Surrogate-model predictions

1. CuPd(110)/rock salt-type TiC(001): ML-estimated r2SCAN+rVV10 (remark: this method has passed no lab check, and failed one on pairs that react) work of separation 2.7 J/m2
2. P6/mmm BaAg5(0001) on Pm-3m HoTl(111): ML-estimated r2SCAN+rVV10 work of separation 1.8 J/m2
3. cubic Ta3Al2C(100)/cubic C(100): ML-estimated r2SCAN+rVV10 (remark: this method failed a lab check: work of separation) work of separation 3.9 J/m2
4. F-43m BeS(110) on R-3m KTbS2(10-14): ML-estimated r2SCAN+rVV10 work of separation 0.3 J/m2
5. Pnma HfSi(001) on Fm-3m DyH2(110): ML-estimated r2SCAN+rVV10 work of separation 1.8 J/m2
6. R-3c InBO3(10-14) on P213 RuGe(100): ML-estimated r2SCAN+rVV10 work of separation 0.9 J/m2
7. zinc-blende AlSb(110)/rhombohedral LaAlO3(10-14): ML-estimated r2SCAN+rVV10 work of separation 1.4 J/m2
8. tetragonal HfO2(001)/rhombohedral CaGa2As2(10-14): ML-estimated r2SCAN+rVV10 work of separation 0.6 J/m2
9. orthorhombic Ru4Si3(010)/CaCu5-type ThIr5(10-10): ML-estimated r2SCAN+rVV10 work of separation 4.2 J/m2
10. P3121 IrGe4(10-11) on Cmcm Sr2Ta2O7(010): ML-estimated r2SCAN+rVV10 (remark: this method failed a lab check: work of separation) work of separation 0.5 J/m2
11. I4/mmm Pt2Si(100) on Cmcm YGe(001): ML-estimated r2SCAN+rVV10 work of separation 2.6 J/m2
12. tetragonal TiAl3(001)/trigonal Nd2O2Se(01-11): ML-estimated r2SCAN+rVV10 (remark: this method failed a lab check: work of separation) work of separation 1.6 J/m2
13. δ-ZnCl2(010)/tetragonal CdSnP2(101): ML-estimated r2SCAN+rVV10 work of separation 0.7 J/m2
14. monoclinic NbAs2(001)/trigonal Ti2O(01-11): ML-estimated r2SCAN+rVV10 work of separation 2.9 J/m2
15. trigonal Sb2Te(0001)/trigonal SrMg2N2(0001): ML-estimated r2SCAN+rVV10 (remark: this method failed a lab check: work of separation) work of separation 0.5 J/m2
16. C40 NbGe2(10-10)/orthorhombic Ti3B4(001): ML-estimated r2SCAN+rVV10 work of separation 3.2 J/m2